Surrogate-model predictions

compound  functional  remark  work of separation (WoS) [J/m2]
NbPd3(101) (I4/mmm)/PdTe2(0001) (P-3m1) interface  ML-predicted r2SCAN+rVV10  -  2.9
Ni2Ge(101) (Pnma)/YSi(010) (Cmcm) interface  ML-predicted r2SCAN+rVV10  -  2.9
Fe(110) (Im-3m)/TiW(100) (Fd-3m) [bcc (100)] interface  ML-predicted r2SCAN+rVV10  -  4.6
FeAs2(101) (Pnnm)/PbF4(001) (I4/mmm) interface  ML-predicted r2SCAN+rVV10  -  2.2
TiO2(101) (P4_2/mnm)/PtF4(010) (Fdd2) interface  ML-predicted r2SCAN+rVV10  -  1
Pd4S(100) (P-42_1c)/MnPd(101) (P4/mmm) interface  ML-predicted r2SCAN+rVV10  -  3.3
ZrC(100) (Fm-3m)/HfB12(100) (Fm-3m) interface  ML-predicted r2SCAN+rVV10  -  3.3
Pm-3m VIr3(110) on P3221 SiO2(10-10)  ML-predicted r2SCAN+rVV10  this method failed a lab check: work of separation  3.1
Ru(10-10) (P6_3/mmc)/TiH2(101) (I4/mmm) interface  ML-predicted r2SCAN+rVV10  -  4.1
Pt2B(10-10) (P6_3/mmc)/Bi2O3(010) (P2_1/c) interface  ML-predicted r2SCAN+rVV10  this method failed a lab check: work of separation  1
NbB2(10-11) (P6/mmm)/LaRh(010) (Cmcm) interface  ML-predicted r2SCAN+rVV10  -  2.4
I4/mmm HfH2(112) on P6422 TaSi2(10-11)  ML-predicted r2SCAN+rVV10  -  3